Estimates for ideal, clean interfaces

| Formula | Theory | Remark | Work of separation per unit area [J m⁻²] |
|---|---|---|---|
| Pm-3m VTc(110) on P4/nmm PrSF(001) | ML-r²SCAN+rVV10 | this method failed a lab check: work of separation | 2.02 |
| film of Pmmn Cu3Al(100) on Fm-3m CdF2(111) | ML-r²SCAN+rVV10 | this method failed a lab check: work of separation | 0.9 |